Approximate values from a learned model for real and hypothetical materials.

## U3TiO8 in P63/mmc, No. 194
ML-r²SCAN+rVV10 results
maximum plasma frequency: 0.5 eV